Machine-learning estimates (not calculations)

## tetragonal AlCd2HfS4 [I-42m]
ML-HSE results
estimated E_gap: 0.00 eV

## orthorhombic Ag3Ir [Cmmm]
ML-r²SCAN results
bulk modulus: 143 GPa

## Hf0.8Ba0.2O1.8/AlGaAs2 interface
ML-r2SCAN with hybrid band edges results
remark: a learned potential made the glass; this method failed a lab check
conduction band offset of Hf0.8Ba0.2O1.8 with respect to AlGaAs2: 1.38 eV

## β-Al0.75In0.5Ga0.75O3–β-Ga2O3 heterointerface, (001) orientation, at the in-plane lattice constant of β-AlScO3
an ML model of a dielectric-dependent hybrid + SOC results
remark: this method failed a lab check
conduction band offset of β-Ga2O3 with respect to β-Al0.75In0.5Ga0.75O3: 0.03 eV

## non-crystalline Cl36B26N19Co19 (ρ = 1.959 g/cm³)
ML-r2SCAN+rVV10 results
remark: a learned potential made the glass
Young's modulus E: 61 GPa

## monoclinic Be2O5Zn3 [P21]
ML-r²SCAN results
electron effective mass: 0.37 m₀

## CaAl2S4 [Cccm], (023) surface, from the bulk band edges
ML-HSE results
E_vac − E_VBM: 7.18 eV

## RbSmGeSe4 [P212121]
ML-HSE results
ε_∞: 5.14

## hexagonal Al2N6W3 [P63/mcm]
ML-r2SCAN, quasi-harmonic to first order results
mean linear thermal expansion coefficient at room temperature from r2SCAN: 4.6 10⁻⁶/K

## hexagonal Ba3Bi3Sr2 [P63/mcm]
ML-r2SCAN+rVV10 results
estimated E_gap: 0.00 eV

## ruthenium(0001)–yttrium oxyfluoride (0001) interface
ML-r2SCAN+rVV10 results
remark: this method failed a lab check
reversible work per unit area to separate the interface into two free surfaces: 0.60 J m⁻²

## In0.1875Al0.8125As0.5P0.5/In0.25Al0.75P on GaAs(001)
ML-HSE06 + SOC results
remark: this method failed a lab check
conduction band offset of In0.25Al0.75P with respect to In0.1875Al0.8125As0.5P0.5: -0.14 eV

## orthorhombic ordered AgTe0.5Se0.25S1.25 [Amm2]
ML-HSE results
estimated E_gap: 0.64 eV

## β-AlInxGa1−xO3 (x = 0.25)–β-(InxGa1−x)2O3 (x = 0.125) heterointerface, (010) orientation, at the in-plane lattice constant of β-AlGaO3
an ML model of a dielectric-dependent hybrid + SOC results
remark: this method failed a lab check
valence band offset of β-AlIn0.25Ga0.75O3 with respect to β-In0.25Ga1.75O3: -0.06 eV

## triclinic In2O7Tl2 [P-1], V_O defect
ML-HSE results
remark: further charges may be stable
(+/0) charge transition level above the VBM: 1.29 eV

## Cs2HfSe3 [P21/c]
ML-G0W0 with spin-orbit coupling results
estimated E_gap: 2.71 eV